Estimates, from a fitted model

For each compound: ML-estimated static dielectric constant; ML-estimated volume per atom V₀ [Å³]; ML-estimated formation enthalpy [eV/atom]
KLiTbNbO5 (P4/nmm): 16.9, 13.66, -3.02
SrHf0.18Ti0.82O3 (#221): 235, 12.18, -3.49
NiPtRb3Br7: 6.3, 31.4, -1.26
Al0.91Sc0.09N: 10.9, 10.76, -1.66
Ni3WO6: 13.1, 10.25, -1.65
MgCa2Ge2O7: 12.8, 13.57, -2.73
Fe3V2Hf3Se14: 21.5, 21.7, -0.94
Gd2K5F11: 6.3, 18.22, -3.60
TaS2F: 31.7, 20.0, -1.72
LiSrO2: 12.6, 12.84, -2.37
Eu2CrZnO6: 18.8, 11.58, -2.79
BaTi0.8Sc0.2O2.97: 77, 13.26, -3.47
SrCS3: 9.6, 22.0, -1.07
Zr0.3Hf0.7S2: 29.4, 22.4, -1.77
TaTmBa2O6: 31.5, 14.86, -3.53
BaS3O10: 7.7, 14.27, -1.84
Sr1.2Ba0.8YbNbCe0.018O6.036: 32.8, 14.21, -3.46
Bi2Dy4O9: 19.8, 15.17, -2.94
GdSr2SbS6: 20.7, 24.4, -1.67
Sr2HoNbNd0.0045Ce0.0135O6.04: 28.6, 14.06, -3.42
Cu0.75Cd0.25Zn1.6Co0.3O4: 14.1, 11.23, -1.27
F (fluorine): 2.82, 15.15, -0.22
ordered Na1.5Li2.5P2O7: 6.2, 11.21, -2.63
CuMn3Rb2P2O13: 8.4, 13.65, -2.14
Sn2NiSr2O7 (#113): 12.7, 13.99, -2.32
Sr6Sm3Nb3GeO20: 25.9, 14.11, -3.28
BaHAs3O9: 9.0, 13.20, -1.77
Hf0.25Zr0.25Ti0.25Sn0.2475Pt0.0025O2: 27.1, 11.44, -3.16
KBr0.05Cl0.95O3 (#11): 5.1, 17.25, -0.83
Bi4Ge2.65Si0.35O12: 17.6, 15.02, -1.72
PdCCl2O: 4.30, 21.3, -0.69
Ca4Y3ScH2O11: 17.4, 12.83, -3.30